Output of a DFT surrogate.

With ML-DFT (r2SCAN), we obtain for orthorhombic Mg5Fe2Pd [Pbam, #55] a ΔH_f of 0.0 eV per atom.
Calculations on FrCrW2O8 [C2/m] with ML-r2SCAN+U yield a ΔH_f of -2.3 eV per atom.
With ML-r2SCAN+U, we obtain for monoclinic Cu2Be5SiO8 [P2/m, #10] a ΔH_f of -2.6 eV per atom.
With ML-DFT (r2SCAN), we obtain for RhAl16Sn15P24N8 [P1] a ΔH_f of -0.5 eV per atom.
With ML-DFT (r2SCAN), we obtain for tetragonal ZrCo5Ni4 [P4/mmm, #123] a ΔH_f of -0.1 eV per atom.
Calculations on tetragonal SnZn2Se3 [I-4m2, #119] with ML-r2SCAN+rVV10 yield a ΔH_f of -0.6 eV per atom.
With ML-hybrid DFT (HSE06), we obtain for orthorhombic RbCl3 [Pnma, #62] a ΔH_f of -1.1 eV per atom.
With ML-hybrid DFT (HSE06), we obtain for trigonal ordered Hg0.5Cd0.5Se0.5S0.5 [P3m1, #156] a ΔH_f of -0.5 eV per atom.